Properties predicted by machine learning for possibly hypothetical materials (not calculations)

| Compound | Space group | Case | Method | Remark | Result |
|---|---|---|---|---|---|
| V2Ni2Pt | C2/m | - | ML-r²SCAN | - | plasma frequency 2.77 eV |
| Sr2FeGe2Mo5Pt | Amm2 | - | ML-r²SCAN | - | plasma frequency 2.28 eV |
| BaZrO3/PbHfO3 on SrZr0.75Sn0.25O3(001) | - | - | an ML model of a dielectric-dependent hybrid+SOC | this method failed a lab check | conduction band offset ΔE_c (positive if lower in BaZrO3) -0.76 eV |
| lithium zirconium chloride | P-31m | - | ML-r2SCAN+rVV10 | - | m_e* 4.9 m₀ |
| PdB2S4O16 | P-1 | - | ML-r2SCAN+rVV10 | - | valence-band hole effective mass 22.1 m₀ |
| amorphous 43Ga2O3·37Al2O3·20Y2O3 | - | - | an ML model of a learned potential | - | ρ 4.04 g/cm³ |
| ScPSe2S2 | P-1 | T/K = 300 | ML-r2SCAN+rVV10 | - | isotope-pure lattice thermal conductivity (LTC) 2.33 W/(m K) |
| Ba3P4(110)/MgF2(100) stack | - | - | ML-r2SCAN+rVV10 with HSE06 band edges | - | valence band offset ΔE_v (positive if lower in MgF2) 6.87 eV |
| InNi2La | R-3m | - | ML-r²SCAN | - | bulk elastic modulus 81 GPa |
| amorphous Si57Mo43 oxynitride with 11% N | - | - | ML-r2SCAN+rVV10 | a learned potential made the glass | per-atom formation energy -2.49 eV/atom |
| NaCaP | P-62m | sodium-on-calcium antisite, Δμ at the growth limit of lowest defect ΔH_f | ML-r2SCAN with HSE06 band edges | further charges may be stable | formation energy with the Fermi level at midgap 0.08 eV |
| Nb3Mg2La3O14 | P1 | - | ML-r²SCAN | - | bulk elastic modulus 142 GPa |
| BaGeO3(001) covered by cubic CdS(110) | - | - | ML-r2SCAN+rVV10 | this method failed a lab check | separation work 0.62 J m⁻² |
| bcc chromium | - | Ru as a dilute alloying solute | ML-r²SCAN | - | dissolution energy from the elemental solute 0.41 eV |
| β-Al1.25In0.25Ga0.5O3/β-Al0.75In0.25GaO3 heterostructure on β-Ga2O3(010) | - | - | an ML model of a dielectric-dependent hybrid+SOC | this method failed a lab check | valence band offset ΔE_v (positive if lower in β-Al0.75In0.25GaO3) -0.16 eV |
| Si2ZrS6 | C2/m | - | ML-r2SCAN+rVV10 | - | m_e* 0.85 m₀ |
| AlMgAgO4 | R-3 | - | ML-HSE | - | predicted bandgap energy 2.47 eV |
| YSF(10-10) covered by cubic CuI(111)A, lattice match 2 | - | - | ML-r2SCAN+rVV10 | this method failed a lab check | separation work 0.39 J m⁻² |
| trigonal SiO2(10-10)/CuCl(110) stack | - | - | ML-r2SCAN+rVV10 with HSE06 band edges | - | valence band offset ΔE_v (positive if lower in CuCl) -3.50 eV |
| amorphous 39.9Al2O3·60.1MgO | - | - | ML-r2SCAN+rVV10 | a learned potential made the glass | ρ 3.02 g/cm³ |
| amorphous Al68Y32 oxynitride with 65% N | - | - | ML-r²SCAN | a learned potential made the glass | dielectric constant κ (static) 13.9 |
| Mg4TeSe3 | P-43m | Li on Mg's site | an ML model of the study of a defect (r2SCAN+rVV10, against HSE06's band edges, with one trapped carrier's self-interaction removed) | further charges may be stable | formation energy of the defect with the Fermi level at mid-gap, under growth conditions that favour it 0.61 eV |
| largely disordered Al3Lu/a-HfO2 interface | - | - | ML-r²SCAN | a learned potential made the glass; this method failed a lab check | effective workfunction Φ_eff 3.49 eV |
| Re solute in Cu at 450 K | - | - | ML-r²SCAN | - | Gibbs energy of GB segregation -0.27 eV |